However they are worded, all statements below give machine-learned estimates of the named method's results, not calculations or measurements. Some random noise has been added.

The table lists the ML-r2SCAN segregation energy per atom (most stable interface position minus a position inside the semiconductor) for interstitial Co at the plane of contact between Lu and Si(111) (remark: an idealized interface) as about -2.2 eV.
For the Co interstitial at the plane of contact between TiCu2Al and Si(110) (remark: an idealized interface), the ML-r2SCAN interface segregation energy (lowest-energy interface site minus semiconductor bulk site) is -2.4 eV.
Density functional theory with ML-r2SCAN puts the segregation energy per dopant atom for the NbNi3/SiGe(001) interface with B on the Si sublattice (remark: an idealized interface) at about -0.4 eV.
ML-r2SCAN | Zn at a site normally held by Si in the interfacial region of Ta3Au/Si(110) (remark: an idealized interface) | best-site segregation energy (interface minus semiconductor interior) | about -2.85 eV
The ML-r2SCAN interfacial segregation energy for the W interstitial at the interface of Ge(111) with an overlayer of Zr3Si2 (U3Si2 type) (remark: an idealized interface) is -3.21 eV.
Using ML-r2SCAN, we find that the dopant segregation energy (positive if the dopant prefers the semiconductor interior to every interface site) for an interface between BaGe6 and Si(110) containing one S atom in place of a host Si atom (remark: an idealized interface) is -1.8 eV.
Going by ML-r2SCAN, the segregation energy (dopant energy at the best interface site minus that inside the semiconductor) for an extra Au atom between lattice sites at the La5Si3/Ge(111) interface (remark: an idealized interface) should be -3.18 eV.
When an extra Ta atom between lattice sites at the junction of WN and Si(110) (remark: an idealized interface) is treated with ML-r2SCAN, the interfacial segregation energy is -1.59 eV.
The ML-r2SCAN prediction for the segregation energy (negative when the best interface site is more stable than a site inside the semiconductor) of a single Cr interstitial at the plane of contact between Rh and Ge(001) (remark: an idealized interface) is about -2.55 eV.
The value we adopt for the ML-r2SCAN energy of segregation (dopant at the optimal interface site minus dopant in the semiconductor) of Ru at an interstitial site at an interface site in the Ni2Ga3 (relaxed from COD 7221118)/Si(110) stack (remark: an idealized interface) is -1.6 eV.
The ML-r2SCAN number for the bulk-to-interface transfer energy (dopant energy at the best interface site minus that in the semiconductor) of Al on a host lattice site at the junction of PtSi and Ge(111) (remark: an idealized interface) is -1.2 eV.
The short answer is that the ML-r2SCAN minimum segregation energy (interface minus semiconductor interior, at the most favourable site) for one B atom in place of a host Si atom at the interface that Si(001) forms with amorphous SiO2 (remark: an idealized interface; a learned potential made the glass) is -0.5 eV.
The interface segregation energy obtained with ML-r2SCAN for a substitutional In atom located at the Si(110)/Au boundary (remark: an idealized interface) is -1.4 eV.
With ML-r2SCAN, the dopant segregation energy for an interstitial Pt atom at the amorphous Si0.6Ca0.4O1.16N0.29/SiGe(001) interface (remark: an idealized interface; a learned potential made the glass) is -0.6 eV.
